Crystal, Method, Remark, Electron barrier [eV]
Ru2P/AlP(110) Schottky junction, ML-r2SCAN with HSE06 band edges, this method failed a lab check, 0.65
MoSi2/ZnO(0001) Schottky junction, ML-r2SCAN with HSE06 band edges, this method failed a lab check, -0.60
"WNi4/Si(100) Schottky junction, with P segregated at the interface", ML-r2SCAN with HSE06 band edges, this method failed a lab check, 0.49
Ti2Ga3/GaAs(100) Schottky junction, ML-r2SCAN with HSE06 band edges, this method failed a lab check, 0.55
YNi3/Ga2AsSb(110) Schottky junction, ML-r2SCAN with HSE06 band edges, this method failed a lab check, 0.00
Hf5Ga3/α-Ga2O3(0001) Schottky junction, ML-r2SCAN with HSE06 band edges, this method failed a lab check, -0.03
Ta2B/ZnO(0001) Schottky junction, ML-r2SCAN with HSE06 band edges, this method failed a lab check, -0.67
Pt3Sn/BP(110) Schottky junction, ML-r2SCAN with HSE06 band edges, this method failed a lab check, 1.20
PdTe on O-terminated diamond(111), ML-r2SCAN with HSE06 band edges, this method failed a lab check, 3.83
LaSi2/c-BN(001) Schottky junction, ML-r2SCAN with HSE06 band edges, this method failed a lab check, 3.27
ScZn12/InGaAs2(001) Schottky junction, ML-r2SCAN with HSE06 band edges, this method failed a lab check, -0.21
ZrGe/InAlAs2(001) Schottky junction, ML-r2SCAN with HSE06 band edges, this method failed a lab check, 0.51
Ni2In3 on ZnS(110), ML-r2SCAN with HSE06 band edges, this method failed a lab check, 1.58
NbPd3/AlGaAs2(110) Schottky junction, ML-r2SCAN with HSE06 band edges, this method failed a lab check, 0.87
Ni4B3/F-terminated diamond(111) Schottky junction, ML-r2SCAN with HSE06 band edges, this method failed a lab check, 0.92
Ni5Ga3/4H-SiC(000-1) Schottky junction, ML-r2SCAN with HSE06 band edges, this method failed a lab check, 1.20
CuGa2 on Ga2AsP(110), ML-r2SCAN with HSE06 band edges, this method failed a lab check, 1.24
TiNi3 on AlN(0001), ML-r2SCAN with HSE06 band edges, this method failed a lab check, 3.11
TaB on AlN(10-10), ML-r2SCAN with HSE06 band edges, this method failed a lab check, 2.60
Nb5Si3/3C-SiC(110) Schottky junction, ML-r2SCAN with HSE06 band edges, this method failed a lab check, 0.50
"ScNi2/Si(110) Schottky junction, with B segregated at the interface", ML-r2SCAN with HSE06 band edges, this method failed a lab check, 0.48
GdB2/ZnO(000-1) Schottky junction, ML-r2SCAN with HSE06 band edges, this method failed a lab check; 4f levels left out, -0.13
Mg5Ga2/Si(111) Schottky junction, ML-r2SCAN with HSE06 band edges, this method failed a lab check, 0.48
ReO3/InGaAs2(110) Schottky junction, ML-r2SCAN with HSE06 band edges, this method failed a lab check, 0.18